Compound, Space group, Functional, "ωLO,max at Γ [cm^-1]"
SrCaC2O6, Pmn21, ML-r2SCAN, 1595
Ca2MgP2, Cmc21, ML-r2SCAN, 400